Compound  Space group  Theory  Remark  Result
CsCl-type LiTl(110) on a trigonal Li2CeP2(0001) substrate  -  ML-r2SCAN+rVV10  this method failed a lab check  work of separation 0.82 J/m²
monoclinic Co2Sr2CP2(13-1) surface  C2/m, no. 12  ML-r²SCAN  -  surface energy 0.88 J/m²